These calculated values have been blurred a little, so none is exact

[approximate HSE06] α-Al2O3, zirconium atom occupying an aluminum site beside substitutional nitrogen on the oxygen sublattice: energy released by the reaction N_O(+1) + Zr_Al(+1) → N_O–Zr_Al(+2) = -0.06 eV
[approximate HSE06] molybdenite (MoS2) [P63/mmc], extra, interstitial hydrogen atom beside an O_S substitution: binding energy of the pair in charge state +1 = 0.7 eV
[approximate HSE06] β-Ga2O3, indium replacing a gallium atom paired with a vacancy on the gallium site (remark: In_Ga–v_Ga can rearrange into a lower defect; v_Ga can rearrange into a lower defect): binding energy (positive if they attract) (between neutral defects) = 0.15 eV
[approximate HSE06] bixbyite In2O3, complex of Si at an In site and a Zn_In substitution (remark: the host may rearrange around Si_In–Zn_In(+2); the host may rearrange around Zn_In(+1)): energy released by the reaction Si_In(+1) + Zn_In(+1) → Si_In–Zn_In(+2) = 0.44 eV